Surrogate-model predictions

titanium monosilicide (110) (Pnma) on an indium oxide (110) (Ia-3) substrate was studied in ML-estimated r2SCAN+rVV10 (remark: this method failed a lab check: work of separation), where its work of separation W_sep equals 2.25 J/m². Within ML-estimated r2SCAN+rVV10, magnesium(0001) (P6_3/mmc) on an iridium oxide (110) (P4_2/mnm) substrate is found to have a work of separation W_sep of 3.56 J/m². Within ML-estimated r2SCAN+rVV10, Pt2Si3(0001) (P6_3/mmc) on a vanadium(110) (Im-3m) substrate is found to have a work of separation W_sep of 4.2 J/m². Within ML-estimated r2SCAN+rVV10, cadmium chloride (0001) (R-3m) on a rubidium selenide (111) (Fm-3m) substrate is found to have a work of separation W_sep of 0.16 J/m².